Predictions of a model fitted to DFT for materials that may not exist (not simulated directly):

With ML-r2SCAN+rVV10, we obtain for Nb2GaC [P63/mmc] an E_f of -0.62 eV atom⁻¹.